Output of a DFT surrogate for real and hypothetical materials:

With ML-r2SCAN+rVV10, we obtain for amorphous Ta2O5–ZrO2–Sc2O3 (34.1 mol% Ta2O5, 55.1 mol% ZrO2, 10.9 mol% Sc2O3) (remark: a learned potential made the glass) a density of 6.61 g/cm^3.
With ML-r2SCAN+rVV10, we obtain for amorphous Hf19Te81 (at.%) (remark: a learned potential made the glass) a density of 6.42 g/cm^3.